# Properties predicted by machine learning for real and hypothetical materials

compound; symmetry; case; functional; remark; result
rhombohedral Sb14Te13S8; R-3, #148; -; ML-r2SCAN; -; r2SCAN high-frequency relative permittivity 21.5
melt-quenched amorphous Y0.43Si0.35Al0.22Ox; -; -; ML-r2SCAN; a learned potential made the glass; estimated band gap (tail states included) 4.55 eV
AgBiF5; C2/c; -; ML-HSE06; -; estimated band gap 2.12 eV
amorphous Sn0.7Si0.3O2 on Ge; -; -; ML-r2SCAN with hybrid band edges; "a learned potential made the glass; this method failed a lab check"; ΔEc (Sn0.7Si0.3O2 minus Ge) 0.13 eV
cubic TiRuIrGa; F-43m, #216; (100) face; ML-r2SCAN; -; WF 3.76 eV
Ca7Sn16WO32; P1; -; ML-r2SCAN, without spin-orbit coupling, averaged at 300 K, over all directions; -; avg. mh* 9.4 m_e
melt-quenched amorphous Sn–Ge–Se (7 at.% Sn, 61 at.% Ge and 32 at.% Se); -; -; ML-r2SCAN+rVV10; a learned potential made the glass; formation energy -0.02 eV per atom
orthorhombic ordered Rb0.6Li0.4I; Imm2, #44; point defect V_I; ML-r2SCAN+rVV10 with HSE06 band edges; further charges may be stable; E(+1/0) - E_VBM 3.34 eV